These calculated values have been blurred a little, so none is exact.

Approximate r2SCAN+rVV10 predicts the work of separation for Ir(111)/SrSn₂As₂(0001) to be 2.64 J/m².
Our approximate r2SCAN+rVV10 estimate of the work of separation for YGa₂(101̄1)/Ti₂InN(0001) is 2.99 J/m².
Evaluating the work of separation for Re(0001) in contact with MgTiO₃(101̄4) (ilmenite structure) (remark: this method failed a lab check: a work of adhesion's change between two substrates) with approximate r2SCAN+rVV10 gives about 1.6 J/m².
For reference, the approximate r2SCAN+rVV10 work of separation for NiF₂(100)/TiO₂(101) (I4₁/amd) is 0.82 J/m².
In this work, the work of separation for SrMg(111)/trigonal La₂O₃(0001) (remark: this method failed a lab check: work of separation) at the approximate r2SCAN+rVV10 level is 1.73 J/m².
According to approximate r2SCAN+rVV10, the work of separation for Pm-3m BaNbO3(110) on Pnma SrY2O4(001) (remark: this method failed a lab check: work of separation) equals about 1.9 J/m².
Modelling AlF₃(011̄2)/Sb₂TeSe₂(0001) with approximate r2SCAN+rVV10, one finds that the work of separation is about 0.1 J/m².
Applied to Pd₃Te₂(021)/GaSe(0001) (P6₃/mmc) (remark: this method failed a lab check: work of separation), approximate r2SCAN+rVV10 gives the work of separation as 0.37 J/m².
